Estimates for ideal, clean interfaces

ML-r2SCAN+rVV10 run on Nb3B4 (001) grown on Te4O9 (0001) (remark: this method failed a lab check: work of separation) finished: work of separation W_sep = 3.05 J/m²
ML-r2SCAN+rVV10 run on Pm-3m TbZn(110) on Pnma NiGe(101) finished: work of separation W_sep = 2.9 J/m²
ML-r2SCAN+rVV10 run on K3AuO (110) grown on CuAlTe2 (110) finished: work of separation W_sep = 0.76 J/m²
ML-r2SCAN+rVV10 run on PtGe (011) grown on TiN (100) finished: work of separation W_sep = 1.35 J/m²
ML-r2SCAN+rVV10 run on Ti(0001) on LiTaO3(10−10) (lithium niobate structure) (remark: this method failed a lab check: a work of adhesion's change between two substrates) finished: work of separation W_sep = 2.76 J/m²
ML-r2SCAN+rVV10 run on In (101) grown on HfW2 (100) finished: work of separation W_sep = 3.5 J/m²
ML-r2SCAN+rVV10 run on Ir(111) on KCl(110) (rock salt structure) (remark: this method failed a lab check: a work of adhesion's change between two substrates) finished: work of separation W_sep = 0.55 J/m²
ML-r2SCAN+rVV10 run on cubic TaN (100) grown on Mg2Si (111) (remark: this method failed a lab check: work of separation) finished: work of separation W_sep = 0.98 J/m²
ML-r2SCAN+rVV10 run on β-Co (110) grown on Sr2Si (100) (remark: this method failed a lab check: work of separation) finished: work of separation W_sep = 2.18 J/m²
ML-r2SCAN+rVV10 run on I4/m Ti4O5(001) on I-42m V3S(100) finished: work of separation W_sep = 2.75 J/m²
ML-r2SCAN+rVV10 run on Ta2B (101) grown on Ho (0001) finished: work of separation W_sep = 3.61 J/m²
ML-r2SCAN+rVV10 run on P6/mmm NbAu2(11-20) on P-4m2 AlInP2(100) [zincblende (110)] (remark: this method failed a lab check: work of separation) finished: work of separation W_sep = 2.21 J/m²
ML-r2SCAN+rVV10 run on VP (10-10) grown on LiO (10-12) (remark: this method failed a lab check: work of separation) finished: work of separation W_sep = 2.84 J/m²
ML-r2SCAN+rVV10 run on LiCl (110) (rock salt structure) with an Al3Sc (111) overlayer (remark: this method failed a lab check: a work of adhesion's change between two substrates) finished: work of separation W_sep = 0.53 J/m²
ML-r2SCAN+rVV10 run on PdCoO2 (01-15) grown on Y5Ge3 (0001) finished: work of separation W_sep = 4.04 J/m²
ML-r2SCAN+rVV10 run on Tc (0001) grown on CuAu (101) finished: work of separation W_sep = 3.76 J/m²
ML-r2SCAN+rVV10 run on Pnma Pd3B(001) on Pnma LaRhO3(001) (remark: this method failed a lab check: work of separation) finished: work of separation W_sep = 2.38 J/m²
ML-r2SCAN+rVV10 run on HgF2 (110) grown on NaScO2 (10-14) finished: work of separation W_sep = 1.2 J/m²
ML-r2SCAN+rVV10 run on Ir (100) grown on ZrIr3 (100) finished: work of separation W_sep = 7 J/m²
ML-r2SCAN+rVV10 run on Sr2B2O5 (001) grown on GaP (110) finished: work of separation W_sep = 1.14 J/m²
ML-r2SCAN+rVV10 run on P42/mnm IrO2(110) on F-43m TbNiSb(110) (remark: this method failed a lab check: work of separation) finished: work of separation W_sep = 3.14 J/m²
ML-r2SCAN+rVV10 run on Nb2O5 (001) grown on Y2GeO5 (20-1) finished: work of separation W_sep = 1.92 J/m²
ML-r2SCAN+rVV10 run on Sr2Nb2O7 (010) grown on trigonal Si3N4 (10-10) finished: work of separation W_sep = 2.09 J/m²
ML-r2SCAN+rVV10 run on Pm-3m FeNi3(100) on I4/mmm Na2HgO2(001) (remark: this method failed a lab check: work of separation) finished: work of separation W_sep = 0.44 J/m²
ML-r2SCAN+rVV10 run on I4/mcm Co2B(101) on P-6m2 TaN(10-11) finished: work of separation W_sep = 4.5 J/m²
ML-r2SCAN+rVV10 run on P63/mmc AuSn(0001) on I4/m Nb5Te4(100) finished: work of separation W_sep = 1.09 J/m²
ML-r2SCAN+rVV10 run on Ti2AlC (0001) grown on MoB2 (10-14) finished: work of separation W_sep = 4.89 J/m²
ML-r2SCAN+rVV10 run on Pnma SrCaSn(001) on I-42d SiO2(101) finished: work of separation W_sep = 2.61 J/m²
ML-r2SCAN+rVV10 run on Ti2AlC (0001) grown on SrPd2 (100) finished: work of separation W_sep = 3.26 J/m²
ML-r2SCAN+rVV10 run on Ru (0001) grown on Mg (10-11) finished: work of separation W_sep = 3.07 J/m²
ML-r2SCAN+rVV10 run on IrGe (011) grown on Ti2O (01-11) finished: work of separation W_sep = 3.29 J/m²
ML-r2SCAN+rVV10 run on Re(0001) on B-ended MgB2(0001) (aluminium diboride structure) (remark: this method has passed no lab check, and failed one on pairs that react) finished: work of separation W_sep = 6.03 J/m²